Properties predicted by machine learning for possibly hypothetical materials (not simulated directly):

compound	symmetry	system	functional	surface energy [J/m2]
RbSrAsS₄	P2₁/m, monoclinic	(101) slab	ML-r²SCAN+rVV10	0.29
zinc silicide (ZnSi)	P6₃/mmc, hexagonal	(10-11) slab	ML-r2SCAN	0.51
Li-Ac-La-Ga compound Li₃AcLa₂Ga₈	I-4m2, tetragonal	(112) slab	ML-r2SCAN	0.96
Li4CuO2	R-3m	(01-18) surface	ML-r2SCAN	0.57
indium tin selenide (In₂SnSe₄)	Cc, monoclinic	(33-1) slab	ML-r²SCAN+rVV10	0.40
indium tin phosphide (InSn₂P)	Pmmn, orthorhombic	(110) slab	ML-r²SCAN+rVV10	0.66
ZrTi₂Ge₂Sb	P6/mmm, hexagonal	(0001) slab	ML-r2SCAN	1.04
CuIn2SeS3	P1	(100) surface	ML-r2SCAN	0.38
ZrThS4	P-3m1	(0001) surface	ML-r2SCAN	0.03
HfZrNb₄O₈N₄	C2/m, monoclinic	(010) slab	ML-r2SCAN	1.04
Au-Be compound Au₃Be₂	P-3m1, trigonal	(0001) slab	ML-r2SCAN	1.03
KCu(SO₄)F	C2/c, monoclinic	(40-1) slab	ML-r²SCAN+U	0.30
scandium hafnium arsenide (ScHfAs₂)	R-3m, rhombohedral	(10-14) slab	ML-r2SCAN	0.73
Mg7In5NiAu12	P-4m2	(100) surface	ML-r2SCAN	0.84
lithium lanthanum yttrium oxide (LiLa₄YO₈)	Cmmm, orthorhombic	(110) slab	ML-r2SCAN	0.85
AgNdP₂S₇	P2₁/c, monoclinic	(110) slab	ML-r²SCAN+rVV10	0.38